Estimated by a model fitted to DFT

wurtzite ZnO, Be on Zn's site next to a vacancy of Zn; surrogate HSE06; binding energy (attraction positive) for Be_Zn(0) + v_Zn(-1) → Be_Zn–v_Zn(-1) 0.46 eV
α-quartz SiO2, As on O's site next to N on O's site; ML-estimated HSE06; reaction energy gain for As_O(+1) + N_O(+1) → As_O–N_O(+2) 2.73 eV
germanium, Sb on the Ge site paired with an extra, interstitial Li atom; surrogate HSE06; binding energy, neutral complex from neutral partners -0.08 eV
sapphire (Al2O3), substitutional Cd on the Al site immediately neighbouring the Y_Al substitutional defect; surrogate HSE06; equilibrium binding energy at the valence band's top 0.06 eV
monoclinic HfO2, N on O's site next to Sn on Hf's site; ML-HSE06; binding energy in the neutral charge state 0.31 eV
rutile SnO2 (P42/mnm), C_O-Cr_i complex; surrogate HSE06; stabilization energy of the pair in C_O(+2) + Cr_i(+3) → C_O–Cr_i(+5) -1.01 eV
bulk hexagonal BN, K_i interstitial beside I on the N site; surrogate HSE06; binding energy (positive if they attract) (I_N(0) + K_i(+1) → I_N–K_i(+1)) 1.25 eV
bixbyite In2O3, Ga on In's site next to Si on O's site; ML-predicted HSE06; complex binding energy, Ga_In(0) + Si_O(+4) → Ga_In–Si_O(+4) 1.33 eV
wurtzite GaN (P63mc), substitutional Ti on the Ga site as a nearest neighbour of Sr on the Ga sublattice; estimated HSE06; reaction energy gain for Sr_Ga(-1) + Ti_Ga(+1) → Sr_Ga–Ti_Ga(0) 0.75 eV
4H-SiC, first-neighbour pair formed by an interstitial Cl atom and Ca substituting for Si; ML-estimated HSE06; energy gain upon Ca_Si(-2) + Cl_i(+1) → Ca_Si–Cl_i(-1) 1.74 eV
monoclinic ZrO2, Y on the Zr sublattice directly beside one Cu atom in an interstitial position; surrogate HSE06; binding energy for Y_Zr(-1) + Cu_i(-1) → Y_Zr–Cu_i(-2) 0.05 eV
Hf0.5Zr0.5O2 in hafnia's polar orthorhombic form, with Hf and Zr in alternate (001) planes, interstitial iron beside a carbon atom occupying a hafnium site; estimated HSE06; binding energy (positive if they attract) (C_Hf(0) + Fe_i(0) → C_Hf–Fe_i(0)) 1.83 eV
hafnon (HfSiO4), In on Si's site next to N on O's site; surrogate HSE06; pair binding energy (In_Si(-1) + N_O(+5) → In_Si–N_O(+4)) 3.46 eV
2H-MoS2 (P63/mmc), complex of Br on the S site and substitutional C on the Mo sublattice; ML-HSE06; equilibrium binding energy at the conduction band's bottom 1.34 eV
wurtzite BeO, interstitial K and the Ni_i defect on neighbouring sites; surrogate HSE06; equilibrium binding energy at the conduction band's bottom 0.51 eV
monoclinic Ga2O3, one Zr atom in place of a host Ga atom immediately neighbouring one Cl atom in an interstitial position; surrogate HSE06; charge-neutral pair binding energy 1.51 eV
zircon, ZrSiO4, N substituting for O beside Ga at a Zr site; estimated HSE06; binding energy at E_F = the valence band's top 2.26 eV
c-Si, Mg at a Si site paired with substitutional Se on the Si sublattice; ML-HSE06; fixed-charge binding energy for Mg_Si(-1) + Se_Si(+2) → Mg_Si–Se_Si(+1) 2.12 eV
zinc-blende ZnTe, nearest-neighbor pair of a H_i interstitial and Y on the Zn site; ML-estimated HSE06; E_B (neutral) 2.93 eV
orthorhombic Si2N2O, aluminum replacing a silicon atom next to beryllium at a silicon site; estimated HSE06; binding energy (positive if they attract) (Al_Si(0) + Be_Si(+1) → Al_Si–Be_Si(+1)) 0.94 eV
tetragonal SrTiO3 (I4/mcm), vacancy of O next to interstitial Fe; ML-predicted HSE06; complex binding energy with E_F at mid-gap 0.09 eV
zinc-blende GaP, C_P-Si_Ga pair; surrogate HSE06; neutral-state association energy 2.85 eV
InGaZnO4 (P2/m), Si on Zn's site next to Ta on Zn's site, an ordered alloy; ML-estimated HSE06; binding energy for all-neutral constituents -0.44 eV
zinc-blende InP (F-43m), Cd_In substitutional defect with a single As atom replacing In as its nearest neighbour; estimated HSE06; binding energy of the complex formed via As_In(+2) + Cd_In(-1) → As_In–Cd_In(+1) 0.65 eV
rutile TiO$_{2}$ (P4$_{2}$/mnm, no. 136), vanadium in an interstitial position complexed with rhenium substituting for titanium; surrogate HSE06 hybrid DFT; binding energy (positive if they attract) (Fermi level at mid-gap) -0.24 eV
diamond (C), Al_C-K_i pair; estimated HSE06; energy gain upon Al_C(0) + K_i(+1) → Al_C–K_i(+1) 0.85 eV
rhombohedral LaAlO3, Hf on Al's site next to Y on La's site; ML-estimated HSE06; binding energy for all-neutral constituents 0.1 eV
2H-WSe2 (P63/mmc), Ti on the W sublattice adjacent to Mo at a site normally held by W; ML-predicted HSE06; binding energy in the neutral charge state -0.09 eV
zinc-blende GaAs (F-43m), Ca on Ga's site next to Ga on As's site; surrogate HSE06; pair binding energy (Ca_Ga(-1) + Ga_As(-1) → Ca_Ga–Ga_As(-2)) -0.28 eV
wurtzite aluminum nitride (P63mc, #186), complex formed by Al-site Si and a vanadium interstitial; surrogate HSE06; binding energy (positive if they attract) (Si_Al(+1) + vanadium_i(+3) → Si_Al–vanadium_i(+4)) -1.58 eV
A-type La2O3, substitutional arsenic on the lanthanum sublattice paired with carbon on the oxygen site; estimated HSE06; complex binding energy, As_La(-2) + C_O(-2) → As_La–C_O(-4) 0.94 eV
α-quartz GeO2, Ga substituting for O paired with Ta on the Ge site; estimated HSE06; pair binding energy at total charge 0 1.49 eV